Be₄V₂CdPd₃Se₁₃ (Pbam, no. 55), (110) slab / an ML model of the study of adsorption in HSE06 (starting from r²SCAN's structures) / energy of adsorption of CO from the Heyd–Scuseria–Ernzerhof (HSE06) functional: -0.79 eV
YCuOS (Pmmn, no. 59), P_S center / ML-HSE (remark: further charges may be stable) / transition level ε(−1/0) measured from the VBM: 0.75 eV
crystalline Co₃MoN₄/a-ZrO₂ stack, with 7 O/nm² at the interface / ML-r²SCAN (remark: a learned potential made the glass; this method failed a lab check) / metal gate effective work function: 5.20 eV
RaTbScO₄ (I4mm, no. 107) / ML-HSE (remark: 4f levels left out) / predicted energy band gap: 4.72 eV
WRh₄Zn₃ (P4/mmm, no. 123) / ML-r²SCAN / plasma frequency: 3.71 eV
InₓGa₁₋ₓAs (x = 0.625)/GaAs₁₋ₓPₓ (x = 0.5) on In₀.₅Al₀.₅As(001) / ML-HSE06+SOC (remark: this method failed a lab check) / valence-band edge of In₀.₆₂₅Ga₀.₃₇₅As above that of GaAs₀.₅P₀.₅: -0.01 eV
Ga₃Ru₄Pb₆Br₉Cl₆ (P6₃/mmc, no. 194) / ML-HSE / predicted energy band gap: 1.85 eV
Sc₂BiO (P4/nmm, no. 129), (102) slab / ML-r²SCAN+rVV10 / E_vac − EF: 3.40 eV
amorphous In50Pd26Zn24 oxide / ML-r²SCAN+rVV10 (remark: a learned potential made the glass) / mass per unit volume: 6.49 g/cm³
Pt(111) on a Ba₂CaWO₆(110) substrate / ML-r²SCAN+rVV10 with HSE06 band edges (remark: this method failed a lab check) / ΦBn: 1.64 eV
PdH on InGaAs2(001) / ML-r²SCAN with HSE06 band edges (remark: this method failed a lab check) / ΦBn: -0.02 eV
amorphous Ge18Ga52Se30 / ML-r²SCAN (remark: a learned potential made the glass) / static relative permittivity εr: 17.6
Y₅Pd₄Cu (P4/mmm, no. 123), (103) slab / ML-r²SCAN / E_vac − EF: 3.18 eV
I4/mmm ZrH2(112) on P-4m2 Si3Ge(112) [diamond structure (110)] / ML-r²SCAN+rVV10 (remark: this method failed a lab check) / work of separation W_sep: 2.30 J/m2
SrCaH₂₂C₁₂O₁₆ (Cm, no. 8) / ML-HSE / electronic contribution to the dielectric constant: 2.46
Mg₃MnO₄ (I4/mmm, no. 139), V_O⁰ center, in the oxygen-rich limit / ML-r²SCAN+U / ΔEf: 6.45 eV
a-W₅₆N₄₄ (at.%) / ML-r²SCAN (remark: a learned potential made the glass) / mass per unit volume: 14.75 g/cm³
La₅Tm₁₅Ti₄Ru₂₄ (Immm, no. 71) / ML-r²SCAN / bulk modulus K: 131 GPa
NiAl(110) on a ZrGeTe₄(010) substrate / ML-r²SCAN+rVV10 with HSE06 band edges (remark: this method failed a lab check) / ΦBn: 0.36 eV
Sb3AsO6 (R-3m) / ML-r²SCAN+rVV10 / hole effective mass mp*: 3.3 mₑ
PrMg(100) on a Li₃P(10-10) substrate / ML-r²SCAN+rVV10 with HSE06 band edges (remark: this method failed a lab check; 4f levels left out) / ΦBn: -0.33 eV
Sr2ZrO4 (I4/mmm), at 300 K / ML-r²SCAN / isotopically pure lattice thermal conductivity: 2.71 W/(m K)
Zr₆GaCu₂NiSe₁₃ (Fm-3m, no. 225) / ML-HSE / predicted energy band gap: 0.00 eV
amorphous SiO2/HfO2 with an oxide layer of 75% Mo and 25% Be / ML-r²SCAN (remark: a learned potential made the glass; this method failed a lab check; the HfO2 is largely crystalline) / Vth change: -0.121 V